Estimates for ideal, clean interfaces

## VB(010) (Cmcm) on top of TiN(100) (Fm3̄m)
ML-r2SCAN+rVV10 results
interface separation energy: 5.9 J/m2

## NdMg₂(111) (Fd3̄m) on top of Nb₃Ge(111) (Pm3̄n)
ML-r2SCAN+rVV10 results
interface separation energy: 2.7 J/m2